Surrogate-model predictions

* alpha-quartz silica (P3_221, no. 154), Sn_Si–Fe_i center: ML-predicted hybrid DFT (HSE06) (remark: shallow levels aren't counted) transition level above valence band (-1/-2) 7.42 eV